1. CsSr4Y3Nb2O14 (P-1): ML-r²SCAN shifted to the HSE06 gap refractive index n (λ → ∞) 1.97
2. P2H3AgO4 (C2/c): ML-r²SCAN+rVV10 shifted to the HSE06 gap refractive index n (λ → ∞) 1.68
3. CdFrKO₂ (C2/c, No. 15): ML-r²SCAN shifted to the HSE06 gap refractive index n (λ → ∞) 1.89
4. CoNaCs₂C₆N₆ (P-3m1, No. 164): ML-r²SCAN shifted to the HSE06 gap refractive index n (λ → ∞) 1.60
5. PtBa₃Se₂ (Immm, No. 71): ML-r²SCAN+rVV10 shifted to the HSE06 gap refractive index n (λ → ∞) 2.49
6. Ag2Mg(SeO3)2 (R-3m): ML-r²SCAN shifted to the HSE06 gap refractive index n (λ → ∞) 1.96
7. HfNb(VO4)3 (R3c): ML-r²SCAN shifted to the HSE06 gap refractive index n (λ → ∞) 2.02
8. CdGa2O4 (P4122): ML-r²SCAN+U shifted to the HSE06 gap refractive index n (λ → ∞) 1.95
9. Ho₂ZnSe₂O₁₄Te₂ (P-1, No. 2): ML-r²SCAN shifted to the HSE06 gap refractive index n (λ → ∞) 1.87
10. C₁₅H₁₂F₂O₂ (P-1, No. 2): ML-r²SCAN+rVV10 shifted to the HSE06 gap refractive index n (λ → ∞) 1.76
11. ReTl₂Br₅F (I4mm, No. 107): ML-r²SCAN+rVV10 shifted to the HSE06 gap refractive index n (λ → ∞) 2.18
12. Al₂Se₃O₉ (P6₃/m, No. 176): ML-r²SCAN shifted to the HSE06 gap refractive index n (λ → ∞) 1.77
13. Cu2SnTe2 (C2/c): ML-r²SCAN shifted to the HSE06 gap+SOC refractive index n (λ → ∞) 5.06
14. Ca₁₆Sr₈Te₂₁S₃ (C2/m, No. 12): ML-r²SCAN+rVV10 shifted to the HSE06 gap refractive index n (λ → ∞) 2.37
15. SnRb₅P₃ (Pnma, No. 62): ML-r²SCAN shifted to the HSE06 gap refractive index n (λ → ∞) 2.46
16. Ag2BiGaO4 (Pmn21): ML-r²SCAN shifted to the HSE06 gap+SOC refractive index n (λ → ∞) 2.28
17. PbCoSe₂O₈ (C2/m, No. 12): ML-r²SCAN+U shifted to the HSE06 gap refractive index n (λ → ∞) 1.88
18. InScSr₂S₅ (Pmm2, No. 25): ML-r²SCAN+rVV10 shifted to the HSE06 gap refractive index n (λ → ∞) 2.35
19. Ga₂MnI₂Br₆ (C2/m, No. 12): ML-r²SCAN+U shifted to the HSE06 gap refractive index n (λ → ∞) 1.93
20. Cr₂TeCl₆ (P2₁/c, No. 14): ML-r²SCAN shifted to the HSE06 gap+SOC refractive index n (λ → ∞) 2.17
21. C3H11TiNO8S2 (P-1): ML-r²SCAN+U+rVV10 shifted to the HSE06 gap refractive index n (λ → ∞) 1.70
22. CdY₂CsSbSe₆ (Cmcm, No. 63): ML-r²SCAN+rVV10 shifted to the HSE06 gap refractive index n (λ → ∞) 2.67
23. NaOsP₂O₈ (P-3, No. 147): ML-r²SCAN shifted to the HSE06 gap refractive index n (λ → ∞) 1.95
24. ReRb₂Cl₄F₂ (C2/m, No. 12): ML-r²SCAN+rVV10 shifted to the HSE06 gap refractive index n (λ → ∞) 1.75